Estimated by a model fitted to DFT

compound	symmetry	case	method	migration barrier [eV]
WSe2	P63/mmc	Zr migration by the interstitial mechanism, bulk 2H, charge 0	ML-estimated r2SCAN	1.75
wurtzite beryllium monoxide	-	diffusion of oxygen-site arsenic via oxygen vacancies, 1- charge state	ML-estimated HSE06	4.98
θ-aluminum(III) oxide	-	migration of the bismuth interstitial, 1+ charge state	ML-estimated r2SCAN	0.8
orthorhombic yttrium(III) fluoride	-	diffusion of fluorine-site arsenic via fluorine vacancies, 1- charge state	ML-r2SCAN	1.58
4H-carborundum	-	diffusion of silicon-site sulfur via silicon vacancies, 2+ charge state	estimated HSE06	6.46
zinc-blende boron monoarsenide	-	diffusion of boron-site hafnium via boron vacancies, 1+ charge state	surrogate r2SCAN	4.17
BN	F-43m	Cr migration by the interstitial mechanism, zinc-blende, charge +1	ML-estimated HSE06	2.14
ordered crystalline indium gallium zinc oxide	-	migration of the rhenium interstitial, 1+ charge state	estimated HSE06	1.48
diamond-cubic carbon	-	diffusion of carbon-site potassium via carbon vacancies, 1+ charge state	ML-estimated r2SCAN	8.51
garnet Y<sub>3</sub>Al<sub>5</sub>O<sub>12</sub>	-	diffusion of oxygen-site iodine via oxygen vacancies, 1+ charge state	estimated r2SCAN	3.68
zircon-type ZrSiO<sub>4</sub>	-	migration of the selenium interstitial, 1+ charge state	ML-predicted r2SCAN	0.59
CaF2	Fm-3m	Ta migration by the vacancy mechanism, fluorite-type, on Ca's site, paired with a vacancy of Ca, charge +1	ML-HSE06	3.15
magnesium monoxide (MgO)	-	diffusion of oxygen-site iodine via oxygen vacancies, 1+ charge state	surrogate r2SCAN	4.63
hexagonal lanthanum sesquioxide	-	migration of the nickel interstitial, 1+ charge state	estimated r2SCAN	0.67
germanium (Ge)	-	migration of the cobalt interstitial, neutral charge state	ML-predicted r2SCAN	0.15
NiSi2	Fm-3m	N migration by the vacancy mechanism, fluorite-type, on Ni's site, paired with a vacancy of Ni	estimated r2SCAN	3.03
cadmium(II) telluride (CdTe)	-	migration of the boron interstitial, 1- charge state	ML-predicted r2SCAN	0.76
NiSi	Pnma	Bi migration by the vacancy mechanism, orthorhombic, on Si's site, paired with a vacancy of Si	estimated r2SCAN	1.99
gallium(III) antimonide (GaSb)	-	diffusion of gallium-site hafnium via gallium vacancies, neutral charge state	estimated r2SCAN	1.94
zinc-blende ZnS	-	migration of the zirconium interstitial, 2+ charge state	ML-predicted r2SCAN	1.42
GaN	P63mc	Fe migration by the interstitial mechanism, wurtzite, charge +3	ML-HSE06	1.59
AlN	P63mc	As migration by the interstitial mechanism, wurtzite, charge +1	ML-r2SCAN	1.21
zircon-type hafnium(IV) silicate	-	migration of the gallium interstitial, 1- charge state	ML-r2SCAN	0.49
orthorhombic disilicon dinitride oxide	-	migration of the titanium interstitial, neutral charge state	ML-estimated r2SCAN	0.86
bixbyite diindium trioxide	-	migration of the nickel interstitial, 4+ charge state	estimated r2SCAN	1.54
zinc telluride (ZnTe)	-	migration of the germanium interstitial, 2+ charge state	surrogate r2SCAN	0.86
Y2O3	Ia-3	S migration by the interstitial mechanism, bixbyite, charge -2	ML-predicted r2SCAN	1.73
gallium monophosphide (GaP)	-	diffusion of phosphorus-site carbon via phosphorus vacancies, 2- charge state	estimated HSE06	2.66
aluminium arsenide (AlAs)	-	diffusion of aluminum-site silicon via aluminum vacancies, 2- charge state	ML-r2SCAN	2.35
SrTiO3	I4/mcm	Y migration by the interstitial mechanism, tetragonal, charge +3	ML-HSE06	1.67
indium monophosphide (InP)	-	migration of the tungsten interstitial, 6+ charge state	surrogate HSE06	2.68
α-quartz germanium(IV) oxide	-	migration of the boron interstitial, 3+ charge state	ML-estimated HSE06	0.86